1. InP(110)–Nb$_{3}$Sn interface: ML-r2SCAN meta-GGA energy per unit interface area 0.16 J/m^2
2. GaN(0001)–ZrTe$_{3}$ interface: ML-r2SCAN meta-GGA energy per unit interface area 1.06 J/m^2
3. ZnS(110)–Ni$_{2}$Si interface: ML-r2SCAN meta-GGA energy per unit interface area 1.66 J/m^2
4. In$_{2}$AsP(001)–AuSn interface: ML-r2SCAN meta-GGA energy per unit interface area 0.59 J/m^2
5. NbPt2 on c-BN(110): ML-r2SCAN meta-GGA energy per unit interface area 3.95 J/m^2
6. β-Ga$_{2}$O$_{3}$(010)–TiRh$_{3}$ interface: ML-r2SCAN meta-GGA energy per unit interface area 0.93 J/m^2
7. ZnS(001)–MgAu interface: ML-r2SCAN meta-GGA energy per unit interface area 0.06 J/m^2
8. AlP(110)–ZrMo$_{2}$ interface: ML-r2SCAN meta-GGA energy per unit interface area 0.44 J/m^2